Surrogate-model predictions

[ML-predicted r2SCAN+rVV10] C2/m Ta2Te3(20-1) on Pm-3m Cu3Au(100): ideal work of separation (W_sep) = 1.31 J/m^2
[ML-predicted r2SCAN+rVV10] Fm-3m ThGe(100) on Pnma Cr3C2(001): ideal work of separation (W_sep) = 3.11 J/m^2
[ML-predicted r2SCAN+rVV10] Pbam Y4C5(010) on I4/m Ti5Te4(100): ideal work of separation (W_sep) = 1.28 J/m^2
[ML-predicted r2SCAN+rVV10] Ni(111) on Na2O(110) (antifluorite structure) (remark: this method failed a lab check: a work of adhesion's change between two substrates): separation work = 1.3 J/m^2